Estimates for ideal, clean interfaces

estimated r²SCAN+rVV10 gives the Ibam V6Si5(010)/Cmcm BaPd(010) interface a work of separation of 1.5 J/m². estimated r²SCAN+rVV10 predicts that Li(110)/corundum-type Ga2O3(11−20) (remark: this method failed a lab check: a work of adhesion's change between two substrates) has a work of separation of 2.48 J/m². estimated r²SCAN+rVV10 gives the Pbcn Mo2C(010)/I4_122 CdAs2(100) interface (remark: this method failed a lab check: work of separation) a work of separation of 2.4 J/m². estimated r²SCAN+rVV10 predicts that the P-3m1 TiSe2(0001)/P4_2/mnm CrO2(101) interface has a work of separation of 0.62 J/m². estimated r²SCAN+rVV10 predicts that the I-42d CuGaSe2(110)/Pm-3m SrTiO3(110) interface has a work of separation of 1.01 J/m². estimated r²SCAN+rVV10 gives I4/mmm Tb2O2Te(103) on R-3m RbLaSe2(0001) a work of separation of 0.23 J/m². estimated r²SCAN+rVV10 predicts that Co(0001) on W-ended WC(0001) (tungsten carbide structure) (remark: this method has passed no lab check, and failed one on pairs that react) has a work of separation of 5.42 J/m². estimated r²SCAN+rVV10 gives the Fm-3m Au(100)/I4_1md NbP(001) interface a work of separation of 3.59 J/m². estimated r²SCAN+rVV10 gives the Fm-3m NaI(110)/P2_13 FeSi(100) interface a work of separation of 0.75 J/m². estimated r²SCAN+rVV10 gives Pm-3m Ba3SnO(100) on R-3m KLaO2(10-14) (remark: this method failed a lab check: work of separation) a work of separation of 0.85 J/m². estimated r²SCAN+rVV10 gives P4/nmm SnO(001) on Pca21 PtGeSe(100) a work of separation of 0.56 J/m². estimated r²SCAN+rVV10 gives Cmc21 WP2(111) on Fm-3m Al(111) a work of separation of 2.26 J/m². estimated r²SCAN+rVV10 gives the Fm-3m Cu(110)/P-3m1 AgScSe2(10-10) interface (remark: this method failed a lab check: work of separation) a work of separation of 1.58 J/m². estimated r²SCAN+rVV10 gives the Fm-3m Au(100)/Pm-3m ZrRh3(100) interface a work of separation of 3.79 J/m². estimated r²SCAN+rVV10 predicts that the Pnma Cr3C2(101)/P6_3/mmc Ti2GaC(0001) interface has a work of separation of 5.36 J/m². estimated r²SCAN+rVV10 gives Fm-3m YH2(111) on Fm-3m Cs2PbCl6(111) (remark: this method failed a lab check: work of separation) a work of separation of 2.29 J/m². estimated r²SCAN+rVV10 predicts that Ba(110)/NiSi2(111) (remark: this method has passed no lab check, and failed one on pairs that react) has a work of separation of 1.96 J/m². estimated r²SCAN+rVV10 predicts that R-3m Ba2PCl(10-14) on I-42d AgGaTe2(110) has a work of separation of 0.78 J/m². estimated r²SCAN+rVV10 gives the Pm-3m TbHg(100)/Ibam V6Si5(010) interface a work of separation of 3.37 J/m². estimated r²SCAN+rVV10 gives the Pm-3n Nb3Pt(110)/R-3m RbSmSe2(10-14) interface (remark: this method failed a lab check: work of separation) a work of separation of 1.78 J/m². estimated r²SCAN+rVV10 gives the Fm-3m ErSb(100)/Fm-3m NbN(100) interface a work of separation of 1.56 J/m². estimated r²SCAN+rVV10 predicts that the Cmcm TiSi2(010)/P2_1/m ZrS3(001) interface (remark: this method failed a lab check: work of separation) has a work of separation of 2.16 J/m². estimated r²SCAN+rVV10 gives the C2/c Ta2O5(100)/R-3c IrF3(01-12) interface a work of separation of 1.37 J/m². estimated r²SCAN+rVV10 predicts that the Pm-3m CsAu(110)/Fm-3m MnO(100) interface has a work of separation of 0.54 J/m². estimated r²SCAN+rVV10 predicts that the Pnma BiCuS2(100)/R-3m KLaO2(10-14) interface has a work of separation of 0.7 J/m². estimated r²SCAN+rVV10 predicts that Mo(110)/VC(110) (remark: this method has passed no lab check, and failed one on pairs that react) has a work of separation of 5.42 J/m². estimated r²SCAN+rVV10 gives the P2_1/m TaSe3(001)/C2/m AlWO4(20-1) interface (remark: this method failed a lab check: work of separation) a work of separation of 0.33 J/m². estimated r²SCAN+rVV10 gives the Cmcm Hf3AlN(010)/P-4m2 InGaSb2(100) [zincblende (110)] interface (remark: this method failed a lab check: work of separation) a work of separation of 2.64 J/m². estimated r²SCAN+rVV10 gives P6/mmm La10Si8O3(10-10) on C2/m NbTe2(10-1) a work of separation of 1.11 J/m². estimated r²SCAN+rVV10 predicts that the I4_1md TaP(103)/I-42m Cu2ZnGeS4(110) interface (remark: this method failed a lab check: work of separation) has a work of separation of 0.93 J/m². estimated r²SCAN+rVV10 gives the I4/mcm Ta2Ni(110)/P-3m1 BaMg2Bi2(0001) interface (remark: this method failed a lab check: work of separation) a work of separation of 2.74 J/m². estimated r²SCAN+rVV10 gives the Cmcm ZrSi2(021)/Fm-3m PaN(100) interface a work of separation of 2.06 J/m².